# Surrogate-model predictions for materials that may not exist

## Ga5Bi7TeCl2O16 (#9)
ML-r2SCAN meta-GGA results
average linear thermal expansion coefficient at 300 K: 9.8 ppm/K

## Na9CaZn3H3Se7 (#121)
ML-r2SCAN meta-GGA results
average linear thermal expansion coefficient at 300 K: 24.6 ppm/K

## Rb3PO3S (#161)
ML-r2SCAN, quasi-harmonic to first order results
mean linear thermal expansion coefficient at 300 K from r2SCAN: 27.0 ppm/K

## FeTiWO6 (#102)
ML-r2SCAN+U results
average linear thermal expansion coefficient at 300 K: 6.1 ppm/K

## Si3N4 (Fd-3m)
ML-r2SCAN meta-GGA results
average linear thermal expansion coefficient at 300 K: 3.1 ppm/K

## TiRhSi (Pnma)
ML-r2SCAN, quasi-harmonic to first order results
mean linear thermal expansion coefficient at 300 K from r2SCAN: 8.0 ppm/K

## KSr2BiF8 (#139)
ML-r2SCAN, quasi-harmonic to first order results
mean linear thermal expansion coefficient at 300 K from r2SCAN: 20.6 ppm/K

## B21O24N5 (#149)
ML-r2SCAN, quasi-harmonic to first order results
mean linear thermal expansion coefficient at 300 K from r2SCAN: 1.4 ppm/K